These calculated values have been blurred a little, so none is exact

Compound, Case, Method, Charge transition level (+1/0) below the conduction band minimum [eV]
diamond cubic Si, N_Si substitutional defect immediately neighbouring one Se atom in place of a host Si atom, approximate HSE06, 0.42